Machine-learning estimates, not calculations

ML-estimated HSE06 predicts that a nearest-neighbor As_Hf–Ba_Hf pair in monoclinic hafnium oxide (remark: shallow levels aren't counted) has a (2+/1+) CTL above the VBM of 0.44 eV.
surrogate HSE06 gives vacancy-assisted diffusion of substitutional chlorine on nitrogen sites in wurtzite aluminum nitride (charge state -1) a migration barrier of 5.04 eV.
surrogate HSE06 predicts that a nearest-neighbor Cl_O–Cu_i pair in monoclinic zirconia has a pair binding energy (> 0 is attractive) for neutral pair from neutral constituents of 1.08 eV.
ML-estimated HSE06 gives In_i migration in 4H-silicon carbide (charge state 0) a migration barrier of 2.04 eV.